Machine-learning estimates, not calculations

crystal & space group & system & theory & result \\
\hline
HfO2 & Pca21 & Si(i), q = +2, polar orthorhombic & surrogate HSE06 & migration enthalpy 1.9 eV \\
3C-SiC & - & Pt-on-C substitution as a nearest neighbour of a vacancy on the Si sublattice & estimated HSE06 & pair binding energy (Pt_C(0) + v_Si(0) → Pt_C–v_Si(0)) 5.43 eV \\